Surrogate-model predictions

Al2O3 [C2/m], +3 state of interstitial Mn, θ-phase | ML-estimated r2SCAN | migration enthalpy 0.9 eV
sinoite (N$_{2}$OSi$_{2}$), defect pair of the vanadium interstitial and the Be interstitial | ML-HSE06 | binding energy (positive if they attract) (Be_i(+2) + vanadium_i(+2) → Be_i–vanadium_i(+4)) -1.75 eV
h-BN [P63/mmc], Be on B's site next to Sn on B's site | surrogate HSE06 | E_B (neutral) 4.12 eV
rutile GeO2 [P42/mnm], S at a site normally held by O adjacent to one Be atom in place of a host Ge atom | ML-HSE06 (remark: shallow levels aren't counted) | location of ε(0/-1) above the valence band edge 2.03 eV
crystalline InGaZnO4, with Ga and Zn ordered in rows, W-on-In substitution adjacent to the Nb_Ga substitutional defect | estimated HSE06 | defect-pair binding energy for Nb_Ga(+2) + W_In(+3) → Nb_Ga–W_In(+5) -1.36 eV
zinc-blende GaAs [F-43m], first-neighbour pair formed by one Cl atom in an interstitial position and substitutional Mg on the Ga site | ML-HSE06 | binding energy of the pair in charge state -2 0.11 eV
ZrO2, O-site Cl with an adjacent O vacancy in the +3 charge state, tetragonal | ML-r2SCAN | diffusion barrier 1.41 eV
CdTe, Re_i with charge +3, zinc-blende | ML-predicted HSE06 | activation energy for migration 1.22 eV
silicon, interstitial F beside H on the Si site | surrogate HSE06 | E_B (neutral) 2.56 eV
zinc-blende ZnSe [F-43m], As on Zn's site next to interstitial Ni | ML-estimated HSE06 | complex binding energy, As_Zn(0) + Ni_i(0) → As_Zn–Ni_i(0) 0.5 eV
TaC [Fm-3m], Pt migration by the vacancy mechanism, rock-salt, on C's site, paired with a vacancy of C | ML-estimated r2SCAN | migration barrier 3.92 eV
HfO2 [Pca21], one Ti atom in place of a host Hf atom adjacent to interstitial H | ML-predicted HSE06 | binding energy (positive if they attract) (Ti_Hf(0) + H_i(+1) → Ti_Hf–H_i(+1)) 0.21 eV
zircon, ZrSiO4, nearest-neighbor pair of Y replacing a Zr atom and Te replacing an O atom | ML-HSE06 (remark: shallow levels aren't counted) | location of ε(+3/+2) above the valence band edge 0.98 eV
wurtzite AlN, nearest-neighbor pair of an extra, interstitial iron atom and calcium replacing an aluminum atom | ML-predicted HSE06 | binding energy (positive if they attract) (Ca_Al(-1) + Fe_i(+2) → Ca_Al–Fe_i(+1)) 1.61 eV
ZnS, Be interstitial carrying total charge +2, zinc-blende | surrogate r2SCAN | migration barrier 0.79 eV
fluorite CaF2, interstitially diffusing Br in the -1 charge state | ML-estimated HSE06 | migration barrier 0.86 eV